The numbers that follow are not calculations or measurements: all are machine-learned estimates of what the specified method would give. Some random noise has been added.

The ML-predicted HSE06 value of the association energy (energy released on pairing, with all species neutral) for the S_Se substitutional defect in the first coordination shell of the Sc interstitial in ZnSe is 0.67 eV.
For the binding energy of substitutional Al on the Ga site and an extra Cl atom between lattice sites in adjacent positions in the zinc-blende GaAs lattice (remark: all defects neutral), ML-predicted HSE06 yields 0.3 eV.
Here the total vacancy-dopant binding energy for a vacancy with three N and one Sb on neighbouring lattice sites in silicon (remark: all defects neutral) is given by ML-predicted HSE06 as 9.4 eV.
Within the ML-predicted HSE06 approximation, the overall cluster binding energy (all species neutral, positive when more stable than the fully separated parts) for the dopant-decorated vacancy MgAsV in germanium takes the value 3.50 eV.
For interstitial Fe at the junction of TiNi2Ga and Si(111) (remark: an idealized interface), the segregation energy (best interface site versus semiconductor bulk, negative values favour pile-up) expected from ML-predicted r2SCAN is -1.13 eV.
Next is an overlayer of Ta(110) on rock salt-type TiN(001) with a sheet density of 9.0e14 F atoms per cm² at the buried interface (remark: not checked against measurements), where ML-predicted r2SCAN puts the relaxed film-substrate work of separation at 0.70 J/m².
Next is the Cu(111)/Fe2P-type Pd2Si(10-11) junction incorporating 1.2e15 atoms/cm² of C (remark: this method has passed no lab check, and failed one on pairs that react), where ML-predicted r2SCAN+rVV10 puts the relaxed work of separation (impurity left on the energetically preferred surface) at 1.4 J/m².
For the binding energy (neutral pair relative to its separate neutral parts, positive if bound) for Te substituting for Si and Fe on the Si sublattice in adjacent positions in the Si (Fd-3m) lattice, the ML-predicted HSE06 value is 2.26 eV.
Entry for Zn at an interstitial site and the Br_O substitutional defect side by side in bixbyite Sc2O3: ML-predicted HSE06 association energy (energy released on pairing, with all species neutral) = -0.2 eV.
For YC2 on Si(110) with Be on a host lattice site at the interface (remark: an idealized interface), the bulk-to-interface transfer energy (dopant energy at the best interface site minus that in the semiconductor) expected from ML-predicted r2SCAN is -2.4 eV.
The impurity-modified work of separation obtained with ML-predicted r2SCAN+rVV10 for the interface between RuAl(110) and Mg-ended KMgF3(001) (cubic perovskite structure) containing Cl at an areal density of 5.3 nm^-2 (remark: this method failed a lab check: a work of adhesion's change between two substrates) is 0.45 J/m2.
